TiSi$_2$ deposited on SiGe(110) | ML-DFT-r2SCAN | interfacial energy 1.45 J m⁻²
TaSi$_2$ deposited on GaAs(001) | ML-DFT-r2SCAN | interfacial energy 1.64 J m⁻²
TiRe deposited on ZnO(10$\bar{1}$0) | ML-DFT-r2SCAN | interfacial energy -0.64 J m⁻²
ZrPt$_3$ deposited on AlSb(001) | ML-DFT-r2SCAN | interfacial energy 0.30 J m⁻²
Be deposited on H-terminated diamond(110) | ML-DFT-r2SCAN | interfacial energy 0.96 J m⁻²
PdSn3 on 4H-SiC(000-1) | ML-DFT-r2SCAN | interfacial energy 1.56 J m⁻²
PtGe deposited on O-terminated diamond(110) | ML-DFT-r2SCAN | interfacial energy 1.44 J m⁻²
LaB$_6$ deposited on GaP(110) | ML-DFT-r2SCAN | interfacial energy 1.34 J m⁻²